Values estimated by a neural network for real and hypothetical materials (not simulated directly)

[ML-r2SCAN, quasi-harmonic to first order] Ni2MoO6 (space group P-3): mean linear thermal expansion coefficient at 300 K from r2SCAN = 9.1 ppm/°C
[ML-r2SCAN, quasi-harmonic to first order] Zn2SiO4 phase II: mean linear thermal expansion coefficient at 300 K from r2SCAN = 2.0 ppm/°C